Output of a DFT surrogate for real and hypothetical materials.

Task: estimate the ML-r²SCAN+rVV10 shifted to the HSE06 gap result for C8H10Cl2N6Pb in C2/c, monoclinic.
Answer: refractive index at 589 nm 1.9

Q: What does ML-r2SCAN meta-GGA give for Pu2Ru2Zn5S2 in Pm?
A: The reflectance (650 nm) is 48 %.

Q: What does ML-HSE06+D3, of the electrons alone, at long wavelengths give for iron(II) sulfide in F-43m, cubic?
A: The refractive index is 2.7.

Task: estimate the ML-r2SCAN meta-GGA result for Cu2Te2PtS in Pbam.
Answer: interband ε2 (1.25 eV) 16